Surrogate-model predictions

crystal  theory  remark  work of separation per unit area [J/m^2]
Ru(10-10) (P6₃/mmc) with a LaMg₂(110) (Fd-3m) overlayer  ML-predicted r²SCAN+rVV10  -  3.81
TiTe₂(0001) (P-3m1) with a HfRu(100) (Pm-3m) overlayer  ML-predicted r²SCAN+rVV10  -  2.26
F-43m HoNiSb(110) on Pnma SnSe(100)  ML-predicted r²SCAN+rVV10  -  1.06
Pm-3m ScPd3(100) on Immm K2PtS2(011)  ML-predicted r²SCAN+rVV10  this method failed a lab check: work of separation  1.13
Na(110) (Im-3m) with a W(100) (Pm-3n) overlayer  ML-predicted r²SCAN+rVV10  -  1.66
YbSi₂(10-11) (P6/mmm) with an IrSi(011) (Pnma) overlayer  ML-predicted r²SCAN+rVV10  -  2.23
Cu₃AsS₄(110) (Pmn2₁) with a WSi₂(001) (I4/mmm) overlayer  ML-predicted r²SCAN+rVV10  this method failed a lab check: work of separation  1.55
MoO₂(001) (P4₂/mnm) with a Hf(10-10) (P6₃/mmc) overlayer  ML-predicted r²SCAN+rVV10  -  4.32
TlInSe₂(211) (I4/mcm) with a Co₂MnSi(111) (Fm-3m) overlayer  ML-predicted r²SCAN+rVV10  this method failed a lab check: work of separation  1.87
Fm-3m Cu(110) on Cmcm ZrSi(111)  ML-predicted r²SCAN+rVV10  -  2.86
Li(100) (Im-3m) with a ScPd₃(100) (Pm-3m) overlayer  ML-predicted r²SCAN+rVV10  -  2.69
F-43m SiC(110) on P-3m1 CaI2(0001)  ML-predicted r²SCAN+rVV10  -  0.24
Sn(101) (I4₁/amd) with a Ti₃Al(10-10) (P6₃/mmc) overlayer  ML-predicted r²SCAN+rVV10  -  2.98
Pbcn Mo2C(111) on P43212 ZnP2(001)  ML-predicted r²SCAN+rVV10  this method failed a lab check: work of separation  2.41
SrZn₂As₂(10-11) (P-3m1) with a RbTbSe₂(10-11) (R-3m) overlayer  ML-predicted r²SCAN+rVV10  -  0.54
Co₂MnSn(110) (Fm-3m) with a HfW₂(110) (Fd-3m) overlayer  ML-predicted r²SCAN+rVV10  -  4.37